Surrogate-model predictions

surrogate HSE06 gives a nearest-neighbor Se_O–Be_i pair in anatase O2Ti [I4_1/amd] a binding energy (positive if they attract) (Fermi level at the host's own trapped hole's level) of -1.98 eV. surrogate HSE06 predicts that a nearest-neighbor Sn_Ga–Cr_i pair in CuAu-I ordered As2GaIn (ordered alloy structure) has a binding energy (positive if they attract) (Sn_Ga(+1) + Cr_i(+1) + 2 e⁻ → Sn_Ga–Cr_i(0)) of -0.18 eV. surrogate HSE06 gives a nearest-neighbor Al_Ge–S_O pair in α-quartz GeO2 a binding energy (positive if they attract) (Fermi level at the host's own trapped hole's level) of 3.17 eV. estimated HSE06 gives Na on La's site next to a vacancy of La in rhombohedral LaAlO3 [R-3c] a binding energy (positive if they attract) (Na_La(-2) + v_La(-1) → Na_La–v_La(-3)) of 0.32 eV. estimated HSE06 gives a nearest-neighbor Lu_Hf–P_Hf pair in monoclinic HfO2 a binding energy (positive if they attract) (Lu_Hf(-1) + P_Hf(+1) → Lu_Hf–P_Hf(0)) of 0.53 eV. surrogate HSE06 predicts that Cu on Ga's site next to a vacancy of Ga in wurtzite GaN [P63mc] has a binding energy (positive if they attract) (Fermi level at mid-gap) of 0.6 eV. ML-HSE06 gives Ge on Zn's site next to Nb on Zn's site in wurtzite ZnO [P63mc] a binding energy (positive if they attract) (Fermi level at the valence band's top) of -2.18 eV. estimated HSE06 predicts that Zn on Ga's site next to interstitial O in beta-Ga2O3 [C2/m] has a binding energy (positive if they attract) (Zn_Ga(-1) + O_i(+1) → Zn_Ga–O_i(0)) of 0.82 eV. estimated HSE06 gives a nearest-neighbor Ca_Al–N_i pair in AlN a binding energy (positive if they attract) (Ca_Al(0) + N_i(+1) → Ca_Al–N_i(+1)) of 1.24 eV. estimated HSE06 gives a nearest-neighbor Se_N–V_Si pair in beta-N4Si3 a binding energy (positive if they attract) (Se_N(+1) + v_Si(-3) → Se_N–v_Si(-2)) of 4.32 eV. ML-predicted HSE06 predicts that Lu on Al's site next to S on O's site in α-Al2O3 [R-3c] has a binding energy (positive if they attract) (between neutral defects) of 0.09 eV. ML-estimated HSE06 predicts that a nearest-neighbor Bi_Ge–F_Ge pair in Ge has a binding energy (positive if they attract) (Bi_Ge(+1) + F_Ge(0) → Bi_Ge–F_Ge(+1)) of 1.2 eV.